{"formula": "Sc-Ga-Sn compound Sc2Ga3Sn3", "sg": "No. 47", "case": "(103)-oriented surface", "xc": "ML-r2SCAN meta-GGA", "work function [eV]": 4.05}
{"formula": "europium aluminum germanide (EuAl2Ge2)", "sg": "No. 164", "case": "(10-11)-oriented surface", "xc": "ML-r2SCAN meta-GGA", "work function [eV]": 3.14}